# Properties predicted by machine learning for materials that may not exist

- tetragonal CdGeBi₂ (I4̄2d), (001)-oriented surface: ML-r²SCAN+rVV10 E_surf 0.46 J/m2